These calculated values have been blurred a little, so none is exact

{"compound": "Ge", "system": "Sn(i) in the 0 charge state, diamond-cubic", "method": "approximate r2SCAN", "remark": "The lowest form's or the saddle's largest moves, in the smaller cell and then in HSE06, add up to over 0.8 Å, so HSE06's value is less sure", "migration barrier (in all three dimensions) [eV]": 1.59}
{"compound": "cassiterite (SnO2)", "system": "V_O-V_Sn complex", "method": "approximate HSE06", "remark": "v_O–v_Sn(+2) can rearrange into a lower defect; the host may rearrange around v_O–v_Sn(+2); a lower state of v_O–v_Sn(+2) may be missing; the host may rearrange around v_O–v_Sn(+1); v_O–v_Sn can rearrange into a lower defect", "position of the +2/+1 level above the VBM [eV]": 1.46}
{"compound": "monoclinic ZrO2", "space_group": "P21/c", "system": "Cl atom occupying an O site next to Mg replacing a Zr atom", "method": "approximate HSE06", "binding energy of the neutral pair [eV]": 4.26}
{"compound": "La2O3", "space_group": "P-3m1", "system": "Hf_La–V_La complex, q = -2, hexagonal", "method": "approximate r2SCAN", "energy barrier for diffusion (excluding formation) (within the (0 0 1) plane) [eV]": 2.67}